Approximate values: calculated results with some random noise added.

For a system consisting of S vacancy in 2H-MoS2 (P63/mmc), the approximate hybrid DFT (HSE06) trap level Et − Ev (0/-1) is 0.93 eV.
The trap level Et − Ev (+1/-1) that approximate hybrid DFT (HSE06) assigns to the H interstitial in ZnSe is about 1.23 eV.
Within approximate hybrid DFT (HSE06), the trap level Et − Ev (+1/0) for Mg on Ga's site in beta-Ga2O3 (C2/m) comes to about 0.78 eV.
Going by approximate hybrid DFT (HSE06), the trap level Et − Ev (-2/-4) for Sr on Hf's site next to Sr on Hf's site in HfZrO4 (Pc, an ordered alloy) (remark: Sr_Hf–Sr_Hf(-4) can rearrange into a lower defect) should be 1.26 eV.
If approximate hybrid DFT (HSE06) is used for the N-N pair (N_O–N_O) in HfZrO4 (Pc, No. 7, long-range-ordered alloy), the resulting trap level Et − Ev (+1/-2) is 2.60 eV.
Going by approximate DFT (r2SCAN), the trap level Et − Ev (0/-2) for the Y-H pair (Y_Hf–H_i) in HfZrO4 (Pc, No. 7, long-range-ordered alloy) should be 3.21 eV.
Approximate hybrid DFT (HSE06) | Ca on Y's site next to Hf on Y's site in cubic Y2O3 (Ia-3) | trap level Et − Ev (+1/0) | 0.73 eV
